{"formula": "InBi3Te6", "sg": "R3m", "xc": "ML-HSE06+D3", "predicted bandgap energy [eV]": 0.45}